Properties predicted by machine learning (not calculations):

Crystal  Method  Remark  Hole barrier from the first layer into the second [eV]
interface of GaAs with GaP0.6875As0.3125 on a (110) Ge substrate  ML-HSE06 with spin–orbit coupling  this method failed a lab check  0.21
interface of MgS with Hg0.25Cd0.125Mg0.625S on a (001) ZnSe substrate  ML-HSE06 with spin–orbit coupling  this method failed a lab check  -0.72
interface of Ga0.75In0.25N with In0.0625Al0.375Ga0.5625N on a (10−10) Al0.3125Ga0.6875N substrate  ML-HSE06 with spin–orbit coupling  this method failed a lab check  0.48
interface of In0.4375Ga0.5625As0.3125Sb0.6875 with ZnTe on a (001) ZnTe substrate  ML-HSE06 with spin–orbit coupling  this method failed a lab check  0.64
interface of MgTe with Cd0.375Hg0.625Te on a (001) CdTe substrate  ML-HSE06 with spin–orbit coupling  this method failed a lab check  -0.95
interface of Ge0.40625Si0.59375 with Sn0.03125Ge0.96875 on a (001) InAs0.375P0.625 substrate  ML-HSE06 with spin–orbit coupling  this method failed a lab check  -0.30
interface of AlP0.4375As0.5625 with In0.25Al0.5Ga0.25Sb on a (110) InP substrate  ML-HSE06 with spin–orbit coupling  this method failed a lab check  -1.30
interface of In0.25Al0.6875Ga0.0625N with Ga0.75Al0.25N on a (0001) Al0.625Ga0.375N substrate  ML-HSE06 with spin–orbit coupling  this method failed a lab check  0.05
Cd0.25Zn0.75O/In0.1875Ga0.8125N on AlN(0001)  ML-HSE06 with spin–orbit coupling  this method failed a lab check  0.01
interface of CdS with Ga0.25Al0.75As on a (001) InP substrate  ML-HSE06 with spin–orbit coupling  this method failed a lab check  -1.22
interface of Mg0.9375Cd0.0625S with Ga0.25In0.75P on a (001) InP substrate  ML-HSE06 with spin–orbit coupling  this method failed a lab check  -1.73
interface of In0.9375Al0.0625As0.875Sb0.125 with In0.875Ga0.125As0.5625Sb0.4375 on a (001) In0.3125Ga0.6875As substrate  ML-HSE06 with spin–orbit coupling  this method failed a lab check  -0.36
interface of InP0.125As0.875 with AlSb0.5As0.5 on a (001) In0.3125Ga0.6875As substrate  ML-HSE06 with spin–orbit coupling  this method failed a lab check  0.08
interface of CdSe with AlSb0.75As0.25 on a (110) GaSb substrate  ML-HSE06 with spin–orbit coupling  this method failed a lab check  -1.13
Al0.375Ga0.625N/In0.25Al0.6875Ga0.0625N on GaN(0001)  ML-HSE06 with spin–orbit coupling  this method failed a lab check  -0.10
In0.125Al0.875As0.5625P0.4375/In0.1875Al0.8125P on GaAs(110)  ML-HSE06 with spin–orbit coupling  this method failed a lab check  0.21
interface of GaP0.75As0.25 with GaP0.0625As0.9375 on a (110) GaAs substrate  ML-HSE06 with spin–orbit coupling  this method failed a lab check  -0.21
interface of In0.1875Al0.3125Ga0.5P with GaP0.3125As0.6875 on a (001) GaP substrate  ML-HSE06 with spin–orbit coupling  this method failed a lab check  -0.61
AlAs0.6875Sb0.3125/Zn0.1875Cd0.8125Se on In0.9375Ga0.0625P(001)  ML-HSE06 with spin–orbit coupling  this method failed a lab check  0.79
In0.1875Ga0.8125Sb/InAs on GaAs(001)  ML-HSE06 with spin–orbit coupling  this method failed a lab check  0.88
interface of Ga0.375In0.625Sb with Al0.3125In0.6875As on a (001) GaSb substrate  ML-HSE06 with spin–orbit coupling  this method failed a lab check  0.84
interface of AlSb with Ga0.6875Al0.3125P on a (110) In0.0625Al0.9375P substrate  ML-HSE06 with spin–orbit coupling  this method failed a lab check  1.44
In0.8125Ga0.1875P/GaAs0.3125Sb0.6875 on GaAs0.9375Sb0.0625(001)  ML-HSE06 with spin–orbit coupling  this method failed a lab check  -1.16
Al0.125Ga0.875As0.625Sb0.375/Zn0.3125Mg0.6875Se on GaAs(001)  ML-HSE06 with spin–orbit coupling  this method failed a lab check  1.99